Estimates, from a fitted model

ML-estimated energy of formation [eV per atom]
SiAu2: -0.05
cubic Pt23Y6 (#225): -0.74
Ni0.02Zn0.98O: -1.8
L21 Fe2GaTa: -0.29
Ba3I12In2: -1.4
Cd0.96Mg0.04O2H0.24 (Pa-3): -0.9
B2PdYb: -0.57
Au4Ga3O27Rh3Sm8: -2.4
Bi4O9Rb6: -1.5
Tb0.04Dy0.96ClO: -3.4
Si0.8Ge0.2O2: -2.9
B2Se3: -0.23
BiK5Sb2: -0.52
F4MnRh2S2: -1.6
KSbSe6W: -0.48
hexagonal Cl3KMg (#194): -2.3